Surrogate-model predictions

Compound	Symmetry	System	Theory	Remark	Result
2H-WSe2	P63/mmc	Nb on W's site next to Ti on W's site	ML-estimated hybrid DFT (HSE06)	shallow levels aren't counted	trap level Et − Ev (0/-) 0.13 eV
carbon (C)	Fd-3m	nearest-neighbor V_C–Cr_i pair	ML-hybrid DFT (HSE06)	shallow levels aren't counted	trap level Et − Ev (+/0) 1.67 eV
β-gallia	C2/m	interstitial nitrogen (N_i) diffusion, neutral charge state	ML-DFT (r2SCAN)	-	migration barrier 1.25 eV
ordered Hf0.5Zr0.5O2	Pc	nearest-neighbor Be_Zr–Ga_Hf pair, ordered alloy structure	ML-hybrid DFT (HSE06)	-	pairing energy (isolated defects minus complex) for Be_Zr⁺ + Ga_Hf⁰ -> (Be_Zr–Ga_Hf)⁺ 1.21 eV
α-aluminium oxide	R-3c	nearest-neighbor Fe_Al–Zr_Al pair	ML-estimated hybrid DFT (HSE06)	shallow levels aren't counted	trap level Et − Ev (2+/+) 0.74 eV
ZnTe	F-43m	Hf migration by the interstitial mechanism, zinc-blende, charge +4	estimated DFT (r2SCAN)	-	migration barrier 1.66 eV
4H-silicon carbide	-	nearest-neighbor H_i–Mn_i pair	ML-estimated hybrid DFT (HSE06)	shallow levels aren't counted	trap level Et − Ev (2+/+) 1.04 eV
anatase titania	I41/amd	interstitial iron (Fe_i) diffusion, 2+ charge state	ML-DFT (r2SCAN)	-	migration barrier 0.8 eV
hafnium orthosilicate (HfSiO4)	I41/amd	nearest-neighbor In_Hf–Cl_i pair	estimated hybrid DFT (HSE06)	-	pairing energy (isolated defects minus complex) for In_Hf⁻ + Cl_i⁰ -> (In_Hf–Cl_i)⁻ 0.39 eV
rutile stannic oxide	P42/mnm	nearest-neighbor Be_Sn–Ca_Sn pair	ML-predicted hybrid DFT (HSE06)	-	pairing energy (isolated defects minus complex) for neutral pair from neutral constituents 1.95 eV
alpha-stannous oxide	P4/nmm	nearest-neighbor Ge_Sn–Y_Sn pair	ML-hybrid DFT (HSE06)	-	pairing energy (isolated defects minus complex) for p-type limit, EF = Ev 0.09 eV
2H-molybdenum(IV) sulfide	P63/mmc	nearest-neighbor Ca_Mo–Ni_Mo pair	surrogate hybrid DFT (HSE06)	-	pairing energy (isolated defects minus complex) for Ca_Mo²⁻ + Ni_Mo⁰ -> (Ca_Mo–Ni_Mo)²⁻ 0.45 eV
zinc-blende aluminum arsenide	F-43m	interstitial antimony (Sb_i) diffusion, 3+ charge state	estimated hybrid DFT (HSE06)	-	migration barrier 1.66 eV
cubic calcium fluoride	-	nearest-neighbor Be_Ca–C_F pair	surrogate hybrid DFT (HSE06)	-	pairing energy (isolated defects minus complex) for Be_Ca⁰ + C_F⁵⁺ -> (Be_Ca–C_F)⁵⁺ 2.4 eV
monoclinic HfO2	P21/c	Y on Hf's site next to interstitial Mn	ML-predicted hybrid DFT (HSE06)	-	pairing energy (isolated defects minus complex) for Y_Hf⁻ + Mn_i²⁺ -> (Y_Hf–Mn_i)⁺ 0.7 eV
monoclinic zirconium oxide	P21/c	interstitial arsenic (As_i) diffusion, 3+ charge state	estimated hybrid DFT (HSE06)	-	migration barrier 3.03 eV
α-quartz silicon dioxide	P3221	nearest-neighbor Nb_Si–O_i pair	ML-estimated hybrid DFT (HSE06)	-	pairing energy (isolated defects minus complex) for Nb_Si⁺ + O_i⁰ -> (Nb_Si–O_i)⁺ 0.56 eV
beta-silicon nitride	-	nearest-neighbor Ba_Si–C_N pair	estimated hybrid DFT (HSE06)	shallow levels aren't counted	trap level Et − Ev (+/0) 1.68 eV
GaAs	F-43m	C migration by the interstitial mechanism, zinc-blende, charge -1	estimated DFT (r2SCAN)	-	migration barrier 0.88 eV
cubic Sc2O3	Ia-3	W on Sc's site next to a vacancy of O	estimated hybrid DFT (HSE06)	shallow levels aren't counted	trap level Et − Ev (0/-) 4.76 eV
wurtzite ZnO	P63mc	Be on Zn's site next to P on O's site	surrogate hybrid DFT (HSE06)	-	pairing energy (isolated defects minus complex) for Be_Zn⁰ + P_O³⁺ -> (Be_Zn–P_O)³⁺ 1.41 eV
zinc-blende cadmium telluride	F-43m	nearest-neighbor Br_Te–Te_Cd pair	ML-predicted hybrid DFT (HSE06)	-	pairing energy (isolated defects minus complex) for neutral pair from neutral constituents 0.39 eV
diamond cubic Si	Fd-3m	As on Si's site next to F on Si's site	ML-estimated hybrid DFT (HSE06)	shallow levels aren't counted	trap level Et − Ev (0/-) 1.05 eV
wurtzite gallium(III) nitride	-	nearest-neighbor K_i–O_i pair	ML-estimated hybrid DFT (HSE06)	shallow levels aren't counted	trap level Et − Ev (+/-) 2.15 eV